These calculated values have been blurred a little, so none is exact

Formula  Symmetry  Case  Functional  Remark  Result
A-type La2O3  -  N on O's site next to a vacancy of O  approximate HSE06  a level of N_O–v_O may be missing  ε(+2/+1) − E_V 1.16 eV
ZrO2  -  Sn on interstitial sites in charge state +4, monoclinic  approximate HSE06  -  hopping barrier for long-range diffusion (along [1 0 1]) 2.54 eV
silicon  -  Al on Si's site next to Pt on Si's site  approximate HSE06  -  binding energy with the Fermi level at the conduction band's bottom 0.01 eV
bixbyite In2O3  Ia-3  O vacancy beside substitutional N on the O sublattice  approximate HSE06  -  binding energy, neutral complex from neutral partners 2.01 eV
zinc-blende GaAs  -  substitutional Zn on the Ga site and Cu occupying one Ga site side by side  approximate HSE06  -  0/-1 charge-state transition energy above the VBM 0.54 eV
wurtzite GaN  -  Mn occupying one Ga site directly beside a single Sn atom replacing Ga  approximate HSE06  -  complex binding energy, Mn_Ga(-1) + Sn_Ga(+1) → Mn_Ga–Sn_Ga(0) 0.26 eV
Hf0.5Zr0.5O2 in hafnia's polar orthorhombic form, with Hf and Zr in alternate (001) planes  -  C_O-V_O pair  approximate HSE06  the host may rearrange around C_O–v_O(+6); C_O–v_O(+6) may not be converged  +6/+3 transition level relative to the CBM (downward) 3.14 eV
α-quartz GeO2  P3121  P_Ge-V_Ge complex  approximate HSE06  the host may rearrange around P_Ge–v_Ge(0); P_Ge–v_Ge can rearrange into a lower defect; v_Ge can rearrange into a lower defect  binding energy of the neutral pair 3.76 eV
zinc-blende SiC  -  complex of B replacing a C atom and B substituting for Si  approximate HSE06  -  binding energy (positive if they attract) (Fermi level at the conduction band's bottom) -0.57 eV
Ge  Fd-3m  Pd(i)(0), diamond-cubic  approximate HSE06  -  migration barrier (in all three dimensions) 0.25 eV
Al2O3  R-3c  interstitial Ca diffusion, corundum, charge +2  approximate HSE06  -  migration barrier (in all three dimensions) 2.5 eV
Ga2O3  -  interstitial Be with charge +2, β-phase  approximate r2SCAN  -  long-range migration barrier (along [0 1 0]) 0.82 eV